{"compound": "Ca₃Br₄Cl₂", "space_group": "No. 225", "method": "ML-r2SCAN", "elastic shear modulus [GPa]": 11.6}
{"compound": "Cr₃Si₄O₁₂", "space_group": "No. 1", "method": "ML-r2SCAN+U", "elastic shear modulus [GPa]": 46.5}
{"compound": "Cu₄Sc₆P₃SeS₄", "space_group": "No. 11", "method": "ML-r2SCAN", "elastic shear modulus [GPa]": 58}
{"compound": "SnTi₂O₅", "space_group": "No. 1", "method": "ML-r2SCAN+rVV10", "elastic shear modulus [GPa]": 46.2}
{"compound": "VIn₃O₇", "space_group": "No. 63", "method": "ML-r2SCAN+U", "elastic shear modulus [GPa]": 73}
{"compound": "Ca2GeBi2Pd18", "space_group": "P4/mmm", "method": "ML-r2SCAN", "elastic shear modulus [GPa]": 44.4}
{"compound": "AuZn₂Na₃O₃", "space_group": "No. 189", "method": "ML-r2SCAN", "elastic shear modulus [GPa]": 31.0}
{"compound": "Sr7Ga4Cu2Pt3Rh", "space_group": "P-4m2", "method": "ML-r2SCAN", "elastic shear modulus [GPa]": 20.8}
{"compound": "SrNb3O7N", "space_group": "Cm", "method": "ML-r2SCAN", "elastic shear modulus [GPa]": 47.1}
{"compound": "MgZn2As2", "space_group": "P-1", "method": "ML-r2SCAN+rVV10", "elastic shear modulus [GPa]": 32.0}
{"compound": "Pd₁₁SnBi₄Pb₆Se₂", "space_group": "No. 2", "method": "ML-r2SCAN", "elastic shear modulus [GPa]": 20.4}
{"compound": "CuMn5Nb18O36", "space_group": "P1", "method": "ML-r2SCAN+U", "elastic shear modulus [GPa]": 64}
{"compound": "Sr2Fe14Sn4Pd9Pt", "space_group": "Cmcm", "method": "ML-r2SCAN", "elastic shear modulus [GPa]": 39.5}
{"compound": "Pd₃Sc₂Br", "space_group": "No. 164", "method": "ML-r2SCAN", "elastic shear modulus [GPa]": 16.6}
{"compound": "ScCuTlCl₆", "space_group": "No. 5", "method": "ML-r2SCAN+rVV10", "elastic shear modulus [GPa]": 8.0}
{"compound": "Zr2OsCo", "space_group": "P4/mmm", "method": "ML-r2SCAN+rVV10", "elastic shear modulus [GPa]": 85}